Learned estimates of DFT results for possibly hypothetical materials (not first-principles results):

Calculations on Ba6Sc3CoSbAu5 (I4/mmm) with ML-DFT-r2SCAN yield an ωp of 1.97 eV.

With ML-DFT-r2SCAN, we obtain for Cr2Pd9Au (P4/mmm) an ωp of 3.69 eV.

Calculations on Ir5MnB (P4/mbm) with ML-DFT-r2SCAN yield an ωp of 4.02 eV.

With ML-DFT-r2SCAN, we obtain for Mg3MnCo4Ni12Bi20 (P4/mmm) an ωp of 3.45 eV.

Calculations on Ca2Ag6Sb5 (I4/mmm) with ML-DFT-r2SCAN yield an ωp of 3.34 eV.

Calculations on LaNiIr (P-6m2) with ML-DFT-r2SCAN yield an ωp of 2.24 eV.

With ML-DFT-r2SCAN, we obtain for Rh5Zn6 (Immm) an ωp of 4.94 eV.

Calculations on LaPd8P2 (C2/m) with ML-DFT-r2SCAN yield an ωp of 3.42 eV.

With ML-DFT-r2SCAN, we obtain for Sc3Cu2Al (P-3m1) an ωp of 3.59 eV.

Calculations on PaMnAlFe2Ni5 (P2/c) with ML-DFT-r2SCAN yield an ωp of 2.89 eV.

With ML-DFT-r2SCAN, we obtain for Au2VSb (P2_1/m) an ωp of 2.80 eV.

With ML-r2SCAN+rVV10, we obtain for Sc3GeSe2 (Fddd) an ωp of 3.77 eV.

Calculations on Mn2Pd5Ga (Pbam) with ML-DFT-r2SCAN yield an ωp of 4.02 eV.

Calculations on Y3Au4In7 (Amm2) with ML-DFT-r2SCAN yield an ωp of 3.41 eV.

With ML-DFT-r2SCAN, we obtain for CaAgIn6 (Cmmm) an ωp of 6.05 eV.

Calculations on CaAg2Ti (P2_1/c) with ML-DFT-r2SCAN yield an ωp of 2.05 eV.

Calculations on La8CoCu2 (C2/m) with ML-DFT-r2SCAN yield an ωp of 2.28 eV.

Calculations on ZrAu4Ba3 (R-3m) with ML-DFT-r2SCAN yield an ωp of 3.27 eV.

Calculations on Sr2Cu6As3 (P-62m) with ML-DFT-r2SCAN yield an ωp of 2.72 eV.

With ML-DFT-r2SCAN, we obtain for Al3Zn6Ag3Sn2Ge (R-3m) an ωp of 6.16 eV.

With ML-DFT-r2SCAN, we obtain for Mg3TiAu4 (Pmmm) an ωp of 4.85 eV.

Calculations on La12YIn3 (P4/mmm) with ML-DFT-r2SCAN yield an ωp of 2.83 eV.

With ML-DFT-r2SCAN, we obtain for Ba9NaAg3Ir5O21 (P4/mmm) an ωp of 1.49 eV.

With ML-DFT-r2SCAN, we obtain for AlHf (R-3m) an ωp of 4.29 eV.